Note: every value here is a machine-learned estimate of the named method's result; none was calculated or measured. Some random noise has been added.

System: ZnSe (F-43m) containing an interstitial W atom and the Ti interstitial as nearest neighbours; functional: ML-estimated HSE06; pair stabilization energy (energy saved by combining two neutral defects into a neutral complex): 2.2 eV.
For the defect-pair binding energy (all species neutral, positive for attraction) of the nearest-neighbour pair of substitutional Br on the Se site and Pt occupying one Mo site in monolayer MoSe2, ML-estimated HSE06 yields 2.4 eV.
With ML-estimated HSE06, the binding energy (cost of moving the two defects far apart, all species neutral) for the H-on-Te substitution in the first coordination shell of a single Ni atom replacing Zn in zinc-blende ZnTe is 1.3 eV.
For the Sn-on-Si substitution immediately neighbouring substitutional Sb on the O site in orthorhombic Si2N2O (remark: all defects neutral), the ML-estimated HSE06 binding energy is 0.29 eV.
Within the ML-estimated HSE06 approximation, the binding energy for the nearest-neighbour configuration of an interstitial O atom and substitutional Ga on the Al site in AlAs (F-43m) (remark: all defects neutral) takes the value 0.26 eV.
As for a single H atom replacing As and a single Hf atom replacing Al on neighbouring sites in zinc-blende AlAs, the pair binding energy (energy of the isolated neutral defects minus that of the neutral pair) with ML-estimated HSE06 comes out at 2.0 eV.
In the ML-estimated HSE06 description of a complex of the F_Sb substitutional defect and substitutional Ag on the Ga site at nearest-neighbour separation in GaSb (F-43m) (remark: all defects neutral), the pair binding energy is about 1.6 eV.
Checked the ML-estimated HSE06 pair binding energy for the Cr-on-Ge substitution next to the O monovacancy in quartz-type GeO2 (remark: all defects neutral) and got 1.92 eV.
Method: ML-estimated HSE06; property: pair binding strength (energy by which the neutral pair lies below its separate neutral constituents); structure: zircon, ZrSiO4 containing substitutional Mo on the Zr site and the V_Si defect as nearest neighbours; value: 3.8 eV.
Our ML-estimated HSE06 estimate of the pairwise binding energy for a single N vacancy and Mn at a site normally held by Si in adjacent positions in the orthorhombic Si2N2O lattice (remark: all defects neutral) is about 3.35 eV.
For the complex binding energy (sum of the two neutral formation energies minus that of the neutral pair) of the nearest-neighbour pair of Mg substituting for Si and a single Li interstitial in SiC (F-43m), ML-estimated HSE06 yields 2.66 eV.
Here the binding energy for an empty O lattice site as a nearest neighbour of Si occupying one O site in cuprite Cu2O (remark: all defects neutral) is given by ML-estimated HSE06 as 1.5 eV.
For Zr at an interstitial site as a nearest neighbour of the Li interstitial in α-Al2O3, the association energy (energy released on pairing, with all species neutral) at the ML-estimated HSE06 level of theory is about 0.10 eV.
Method: ML-estimated HSE06; property: pair binding strength (energy by which the neutral pair lies below its separate neutral constituents); structure: one vanadium atom in an interstitial position and one Bi atom in place of a host Ti atom in adjacent positions in the SrTiO3 lattice; value: 1.3 eV.
ML-estimated HSE06 binding energy (drop in energy from two distant neutral defects to one neutral pair) for monolayer MoSe2 containing substitutional Cl on the Se site and S at a site normally held by Se as nearest neighbours: 0.96 eV.
